Values estimated by a neural network for materials that may not exist (not calculations)

When NaLa₂NiO₆ (P2₁/c) is calculated with ML-r2SCAN meta-GGA, the electron band mass is 6 mₑ.
We ran ML-r2SCAN+rVV10 on AgTaBr₆ (R3̄) and found that its electron band mass is 1.4 mₑ.
We ran ML-r2SCAN+U+rVV10 on Rb₆TlIn₂W₃F₂₂ (C2/m) and found that its electron band mass is 3 mₑ.
When KScGe₂Cl₈ (P1̄) is calculated with ML-r2SCAN+rVV10, the electron band mass is 2.5 mₑ.
We ran ML-r2SCAN meta-GGA on Lu₃NS₃ (Pnma) and found that its electron band mass is 0.5 mₑ.
When Tl₃DyPu₂Te₆ (P1̄) is calculated with ML-r2SCAN+rVV10, the electron band mass is 12 mₑ.
When BiScSiO₅ (C2/c) is calculated with ML-r2SCAN meta-GGA, the electron band mass is 1.4 mₑ.
When Rb₂TlRe₃F₁₈ (P2₁2₁2₁) is calculated with ML-r2SCAN meta-GGA, the electron band mass is 46 mₑ.
When CsDyS2 (P63/mmc) is calculated with ML-r2SCAN+rVV10, the electron band mass is 0.5 mₑ.
We ran ML-r2SCAN meta-GGA on Rb4Ti2(PO4)F9 (P21/c) and found that its electron band mass is 48 mₑ.
When CaAs₂F₈ (P2) is calculated with ML-r2SCAN meta-GGA, the electron band mass is 2.0 mₑ.
We ran ML-r2SCAN+U on Mg14SVO16 (Pmmm) and found that its electron band mass is 6 mₑ.
When NaBaAgSiO₄ (P2₁3) is calculated with ML-r2SCAN meta-GGA, the electron band mass is 0.5 mₑ.
When Mg16Ti7SiO32 (C2) is calculated with ML-r2SCAN meta-GGA, the electron band mass is 11 mₑ.
We ran ML-r2SCAN meta-GGA on CdNiIO₆ (P3̄1c) and found that its electron band mass is 6 mₑ.
When UGeO₅ (C2/c) is calculated with ML-r2SCAN meta-GGA, the electron band mass is 36 mₑ.
When PaAs3H18Br10 (I212121) is calculated with ML-r2SCAN+rVV10, the electron band mass is 38 mₑ.
When NaMnInF₆ (P4₂nm) is calculated with ML-r2SCAN+U, the electron band mass is 0.6 mₑ.
We ran ML-r2SCAN+rVV10 on C₁₄H₁₄Cl₂PbN₂O₂ (P1̄) and found that its electron band mass is 6 mₑ.
We ran ML-r2SCAN+U on MnAl(PO₄)₂ (P1) and found that its electron band mass is 6 mₑ.
We ran ML-r2SCAN+rVV10 on Y₇PtSe₇Br₁₀ (C2) and found that its electron band mass is 6 mₑ.
We ran ML-r2SCAN+rVV10 on RbLaIn₄I₈ (I4̄) and found that its electron band mass is 4 mₑ.
When Ca₂(O₂)Cl₂ (P3̄m1) is calculated with ML-r2SCAN+rVV10, the electron band mass is 1.3 mₑ.
When NiZr(BO₃)₂ (R3̄) is calculated with ML-r2SCAN+U, the electron band mass is 6 mₑ.